Estimated by a model fitted to DFT

{"compound": "Pr2O2S (0001) [P-3m1] with a Mg2Si (111) [Fm-3m] overlayer", "method": "estimated r2SCAN+rVV10", "interface separation energy [J m-2]": 0.9}
{"compound": "YPd3 (110) [Pm-3m] with a Be (10-11) [P6_3/mmc] overlayer", "method": "estimated r2SCAN+rVV10", "interface separation energy [J m-2]": 3.8}
{"compound": "MgTe (10-10) [P6_3mc] with a CrB4 (001) [Pnnm] overlayer", "method": "estimated r2SCAN+rVV10", "remark": "this method failed a lab check: work of separation", "interface separation energy [J m-2]": 1.1}
{"compound": "AlAs (110) [F-43m] with a RuB2 (110) [Pmmn] overlayer", "method": "estimated r2SCAN+rVV10", "remark": "this method failed a lab check: work of separation", "interface separation energy [J m-2]": 2.1}
{"compound": "Pm-3m Ba3SnO(100) on P63/mmc Re(10-10)", "method": "estimated r2SCAN+rVV10", "interface separation energy [J m-2]": 2.1}
{"compound": "Ca4Sb2O (001) [I4/mmm] with a Mg2Ge (110) [Fm-3m] overlayer", "method": "estimated r2SCAN+rVV10", "interface separation energy [J m-2]": 0.6}
{"compound": "ScSi (111) [Cmcm] with a Ru (0001) [P6_3/mmc] overlayer", "method": "estimated r2SCAN+rVV10", "interface separation energy [J m-2]": 3.8}
{"compound": "P-3m1 PtTe2(0001) on P63/mcm Y5Si3(0001)", "method": "estimated r2SCAN+rVV10", "interface separation energy [J m-2]": 2.1}
{"compound": "NbIr3 (100) [Pm-3m] with a Pt (111) [Fm-3m] overlayer", "method": "estimated r2SCAN+rVV10", "interface separation energy [J m-2]": 5.7}
{"compound": "PtCoO2 (01-12) [R-3m] with a CoGe (110) [C2/m] overlayer", "method": "estimated r2SCAN+rVV10", "interface separation energy [J m-2]": 2.5}
{"compound": "P63/mmc Zr(10-10) on I4/mcm Nb5Si3(100)", "method": "estimated r2SCAN+rVV10", "interface separation energy [J m-2]": 4}
{"compound": "Nb2O5 (100) [C2/c] with an AlInN2 (010) [Pmc2_1] [wurtzite (10-10)] overlayer", "method": "estimated r2SCAN+rVV10", "interface separation energy [J m-2]": 1.2}
{"compound": "P63mc MoN(10-11) on P63/mmc Tb(10-10)", "method": "estimated r2SCAN+rVV10", "interface separation energy [J m-2]": 4}
{"compound": "CdTe (111)B [F-43m] with a NbB2 (0001) [P6/mmm] overlayer", "method": "estimated r2SCAN+rVV10", "remark": "this method failed a lab check: work of separation", "interface separation energy [J m-2]": 2.7}
{"compound": "CsBr (110) [Pm-3m] with a NdPt2 (110) [Fd-3m] overlayer", "method": "estimated r2SCAN+rVV10", "remark": "this method failed a lab check: work of separation", "interface separation energy [J m-2]": 0.7}
{"compound": "BaSe (100) [Fm-3m] with an AlF3 (10-14) [R-3c] overlayer", "method": "estimated r2SCAN+rVV10", "interface separation energy [J m-2]": 0.5}
{"compound": "Al(001) on LaScO3(001) (orthorhombic perovskite structure)", "method": "estimated r2SCAN+rVV10", "remark": "this method failed a lab check: a work of adhesion's change between two substrates", "work of interfacial separation per unit area [J m-2]": 1.5}
{"compound": "I4/mcm CuAl2(101) on Fm-3m RbF(100)", "method": "estimated r2SCAN+rVV10", "remark": "this method failed a lab check: work of separation", "interface separation energy [J m-2]": 0.6}
{"compound": "Be (10-11) [P6_3/mmc] with a V3B2 (100) [P4/mbm] overlayer", "method": "estimated r2SCAN+rVV10", "interface separation energy [J m-2]": 4.5}
{"compound": "Au (110) [Fm-3m] with a Ti (0001) [P6_3/mmc] overlayer", "method": "estimated r2SCAN+rVV10", "interface separation energy [J m-2]": 4.1}
{"compound": "Ba2MgWO6 (111) [Fm-3m] with a K2Te (111) [Fm-3m] overlayer", "method": "estimated r2SCAN+rVV10", "interface separation energy [J m-2]": 0.9}
{"compound": "Ba5Nb4O15 (0001) [P-3m1] with a BaF2 (111) [Fm-3m] overlayer", "method": "estimated r2SCAN+rVV10", "interface separation energy [J m-2]": 0.4}
{"compound": "W5Si3 (100) [I4/mcm] with a Nb2Se (100) [C2/m] overlayer", "method": "estimated r2SCAN+rVV10", "interface separation energy [J m-2]": 2.2}
{"compound": "W5Si3 (100) [I4/mcm] with a Nb3S4 (10-10) [P6_3/m] overlayer", "method": "estimated r2SCAN+rVV10", "interface separation energy [J m-2]": 2.1}
{"compound": "Al (111)–TaSi2 (10−11) interface", "method": "estimated r2SCAN+rVV10", "remark": "this method has passed no lab check, and failed one on pairs that react", "work of interfacial separation per unit area [J m-2]": 2.6}
{"compound": "Ce (001)–α-cristobalite-structured SiO2 (001) interface", "method": "estimated r2SCAN+rVV10", "remark": "this method failed a lab check: a work of adhesion's change between two substrates", "work of interfacial separation per unit area [J m-2]": 2.9}
{"compound": "P-3m1 MgAl2C2(0001) on Fd-3m ZnGa2O4(111)", "method": "estimated r2SCAN+rVV10", "interface separation energy [J m-2]": 2.3}
{"compound": "BiOF (001) [P4/nmm] with a ZrMo2 (110) [Fd-3m] overlayer", "method": "estimated r2SCAN+rVV10", "remark": "this method failed a lab check: work of separation", "interface separation energy [J m-2]": 1.6}
{"compound": "Si (100) [Fd-3m] with a ScB2 (0001) [P6/mmm] overlayer", "method": "estimated r2SCAN+rVV10", "remark": "this method failed a lab check: work of separation", "interface separation energy [J m-2]": 3.4}
{"compound": "Sr (111)–Mo-terminated Mo3Si (110) interface", "method": "estimated r2SCAN+rVV10", "remark": "this method has passed no lab check, and failed one on pairs that react", "work of interfacial separation per unit area [J m-2]": 2.3}
{"compound": "I4/m Nb5Se4(100) on P63/mmc PtSn(10-10)", "method": "estimated r2SCAN+rVV10", "interface separation energy [J m-2]": 0.5}
{"compound": "ZrO2 (100) [Pca2_1] with an In (110) [I4/mmm] overlayer", "method": "estimated r2SCAN+rVV10", "remark": "this method failed a lab check: work of separation", "interface separation energy [J m-2]": 0.4}